1. La8Ti5Cu (I-4, no. 82): ML-r2SCAN meta-GGA elastic constant (C13) 25 GPa
2. ZnMnSbO6 (P-31c, no. 163): ML-r2SCAN+U elastic constant (C13) 86 GPa